Machine-learning estimates, not calculations

Crystal; Method; Remark; Ideal work of separation (W_sep) [J m⁻²]
P63/mmc CuS(0001) on F-43m GaP(111)A; ML-r2SCAN+rVV10; this method failed a lab check: work of separation; 1.15
Nb4AlC3 (0001) on an AlGaAs2 (001) [zincblende (100)] substrate; ML-r2SCAN+rVV10; this method failed a lab check: work of separation; 2.46
I4/mmm Sr2ZnN2(001) on Pm-3m LaAlO3(110); ML-r2SCAN+rVV10; -; 0.77
P63/mmc Zr2InN(10-10) on Fm-3m CoSi2(111); ML-r2SCAN+rVV10; -; 2.18
Pm-3m YPd3(100) on P-62m CaP(10-10); ML-r2SCAN+rVV10; this method failed a lab check: work of separation; 2.45
I41md TaP(101) on Fm-3m Al(100); ML-r2SCAN+rVV10; -; 2.74
P4/mmm NbRu(101) on Pnma ThSe2(100); ML-r2SCAN+rVV10; this method failed a lab check: work of separation; 1.83
CuTe (001) on a LiF (100) substrate; ML-r2SCAN+rVV10; this method failed a lab check: work of separation; 0.17
HfB12 (100) on a GeAsSe (001) substrate; ML-r2SCAN+rVV10; this method failed a lab check: work of separation; 1.12
P-3m1 Ta2C(01-11) on P-3m1 MgO2H2(0001); ML-r2SCAN+rVV10; this method failed a lab check: work of separation; 0.79
P63/mmc V2GaC(0001) on P4/mmm FePt(001); ML-r2SCAN+rVV10; -; 5.58
P-4m2 AlInAs2(100) [zincblende (110)] on P-4m2 AlGaAs2(112) [zincblende (110)]; ML-r2SCAN+rVV10; -; 1.88